Task: estimate the ML-HSE result for trigonal KRaBi (space group P3̄c1, #165).
Answer: refractive index n 2.86

Task: estimate the ML-r²SCAN result for ZrNi2Zn (space group P4/mmm).
Answer: reflectivity for light of wavelength 633 nm 54.0 %

Task: estimate the ML-r²SCAN result for Mg3Ta6Si4O26 (space group P-62m) (at 300 K).
Answer: lattice thermal conductivity κ_L 3.49 W/(m K)

Task: estimate the ML-r2SCAN+rVV10 result for Y2SeS2 (space group P-3m1).
Answer: pressure coefficient of the band gap dE_g/dP -47 meV/GPa

Task: estimate the ML-r²SCAN result for Zn5CrIr2Pt4 (space group Cmm2).
Answer: C33 286 GPa

Task: estimate the ML-r²SCAN result for monoclinic Ca₂Mg₃Ag₂ (space group C2/m, #12).
Answer: ν 0.293

Q: What does ML-r2SCAN and HSE06 give for trigonal NdBeSiBN₄ (space group P31c, #159)?
A: The α_el is 11.0 Å³ per formula unit.

Q: What does ML-r2SCAN+rVV10 give for cubic Pt(100) on rhombohedral CuFeO₂(011̄2)?
A: The shortest nearest-neighbour distance across the interface is 2.10 angstrom.